{"compound": "Sr3VCo4O11", "space_group": "I4_132, no. 214", "method": "ML-r2SCAN+U", "remark": "without LO-TO splitting", "highest Γ-point phonon frequency [cm⁻¹]": 724}